Values estimated by a neural network (not simulated directly)

According to ML-r²SCAN+rVV10 with HSE06 band edges, single-layer Bi$_2$Te$_3$ in contact with Ru(11-20) (remark: this method failed a lab check) has a Φ$_{Bn}$ of -0.5 eV.
At the ML-r²SCAN+rVV10 with HSE06 band edges level, monolayer h-BN on HfSiS (remark: this method failed a lab check) shows a Φ$_{Bn}$ of 3.6 eV.
According to ML-r²SCAN+rVV10 with HSE06 band edges, single-layer WSSe (Se side down) in contact with CoSi$_2$(110) (remark: this method failed a lab check) has a Φ$_{Bn}$ of 1.1 eV.
According to ML-r²SCAN+rVV10 with HSE06 band edges, monolayer HfS2 on Bi(01-12) (remark: this method failed a lab check) has a Φ$_{Bn}$ of 0.3 eV.
According to ML-r²SCAN+rVV10 with HSE06 band edges, monolayer Bi2Te3 on As(01-12) (remark: this method failed a lab check) has a Φ$_{Bn}$ of -0.5 eV.
According to ML-r²SCAN+rVV10 with HSE06 band edges, single-layer PdSe$_2$ in contact with PdBi$_2$ (remark: this method failed a lab check) has a Φ$_{Bn}$ of 0.6 eV.
At the ML-r²SCAN+rVV10 with HSE06 band edges level, single-layer MoSSe (S side down) in contact with In(101) (remark: this method failed a lab check) shows a Φ$_{Bn}$ of 0.2 eV.
At the ML-r²SCAN+rVV10 with HSE06 band edges level, single-layer WSSe (Se side down) in contact with Sb(0001) (remark: this method failed a lab check) shows a Φ$_{Bn}$ of 0.8 eV.
At the ML-r²SCAN+rVV10 with HSE06 band edges level, monolayer ZrSe2 on Co(0001) (remark: this method failed a lab check) shows a Φ$_{Bn}$ of 0.3 eV.
At the ML-r²SCAN+rVV10 with HSE06 band edges level, monolayer BiOBr on AuIn2(111) (remark: this method failed a lab check) shows a Φ$_{Bn}$ of -0.4 eV.
At the ML-r²SCAN+rVV10 with HSE06 band edges level, single-layer SnSe in contact with TiC(100) (remark: this method failed a lab check) shows a Φ$_{Bn}$ of 1.1 eV.
At the ML-r²SCAN+rVV10 with HSE06 band edges level, single-layer GeSe in contact with Bi(0001) (remark: this method failed a lab check) shows a Φ$_{Bn}$ of 1.0 eV.
At the ML-r²SCAN+rVV10 with HSE06 band edges level, single-layer SnO in contact with Co(10-10) (remark: this method failed a lab check) shows a Φ$_{Bn}$ of 1.8 eV.
At the ML-r²SCAN+rVV10 with HSE06 band edges level, single-layer WSe$_2$ in contact with Au(100) (remark: this method failed a lab check) shows a Φ$_{Bn}$ of 0.9 eV.
At the ML-r²SCAN+rVV10 with HSE06 band edges level, single-layer Bi$_2$Te$_3$ in contact with Co(0001) (remark: this method failed a lab check) shows a Φ$_{Bn}$ of -0.8 eV.
At the ML-r²SCAN+rVV10 with HSE06 band edges level, monolayer GeS on In(001) (remark: this method failed a lab check) shows a Φ$_{Bn}$ of 0.8 eV.
According to ML-r²SCAN+rVV10 with HSE06 band edges, monolayer PbI2 on Rh(111) (remark: this method failed a lab check) has a Φ$_{Bn}$ of 0.2 eV.
At the ML-r²SCAN+rVV10 with HSE06 band edges level, monolayer WSSe (S side down) on Cu3Au(111) (remark: this method failed a lab check) shows a Φ$_{Bn}$ of 0.5 eV.
At the ML-r²SCAN+rVV10 with HSE06 band edges level, monolayer GaS on Ir(100) (remark: this method failed a lab check) shows a Φ$_{Bn}$ of 1.0 eV.
According to ML-r²SCAN+rVV10 with HSE06 band edges, single-layer BiOI in contact with TaN(100) (remark: this method failed a lab check) has a Φ$_{Bn}$ of -0.8 eV.
According to ML-r²SCAN+rVV10 with HSE06 band edges, monolayer MoSi2N4 on ZrTe2 (remark: this method failed a lab check) has a Φ$_{Bn}$ of 1.4 eV.
At the ML-r²SCAN+rVV10 with HSE06 band edges level, single-layer GaSe in contact with Ti$_2$CCl$_2$ (remark: this method failed a lab check) shows a Φ$_{Bn}$ of 1.4 eV.
According to ML-r²SCAN+rVV10 with HSE06 band edges, single-layer GaSe in contact with Cr(110) (remark: this method failed a lab check) has a Φ$_{Bn}$ of 0.9 eV.
At the ML-r²SCAN+rVV10 with HSE06 band edges level, monolayer MoTe2 on IrTe2 (remark: this method failed a lab check) shows a Φ$_{Bn}$ of 0.9 eV.
According to ML-r²SCAN+rVV10 with HSE06 band edges, single-layer GaSe in contact with Cr(100) (remark: this method failed a lab check) has a Φ$_{Bn}$ of 1.6 eV.
At the ML-r²SCAN+rVV10 with HSE06 band edges level, single-layer ZrSe$_3$ in contact with Au(100) (remark: this method failed a lab check) shows a Φ$_{Bn}$ of 0.3 eV.
At the ML-r²SCAN+rVV10 with HSE06 band edges level, monolayer ZrS3 on Co(10-10) (remark: this method failed a lab check) shows a Φ$_{Bn}$ of 0.2 eV.
According to ML-r²SCAN+rVV10 with HSE06 band edges, monolayer BiOCl on Cr(110) (remark: this method failed a lab check) has a Φ$_{Bn}$ of -0.3 eV.
At the ML-r²SCAN+rVV10 with HSE06 band edges level, single-layer ZrSe$_2$ in contact with Sb(01-12) (remark: this method failed a lab check) shows a Φ$_{Bn}$ of 0.2 eV.
At the ML-r²SCAN+rVV10 with HSE06 band edges level, single-layer PtTe$_2$ in contact with PdBi$_2$ (remark: this method failed a lab check) shows a Φ$_{Bn}$ of 0.5 eV.
According to ML-r²SCAN+rVV10 with HSE06 band edges, monolayer SnS on WSi2(110) (remark: this method failed a lab check) has a Φ$_{Bn}$ of 0.8 eV.
At the ML-r²SCAN+rVV10 with HSE06 band edges level, single-layer HfSe$_2$ in contact with Tl(10-10) (remark: this method failed a lab check) shows a Φ$_{Bn}$ of 0.2 eV.